{"compound": "Ba3Sr2Nb10O30", "space_group": "Immm", "system": "(010) facet, from the bulk band edges", "method": "ML-r2SCAN+U", "ionization energy [eV]": 6.47}
{"compound": "Mg2WO5", "space_group": "C2/c", "system": "(001) facet, from the bulk band edges", "method": "ML-DFT-r2SCAN", "ionization energy [eV]": 7.42}
{"compound": "Mg5Se4Te", "space_group": "Immm", "system": "Te/Se site exchange, charge: 0", "method": "ML-DFT-r2SCAN", "energy to exchange two nearby atoms [eV]": -0.09}
{"compound": "BaLuAgTe6S18", "space_group": "P-421m", "method": "ML-DFT-r2SCAN", "formation energy [eV/atom]": -0.33}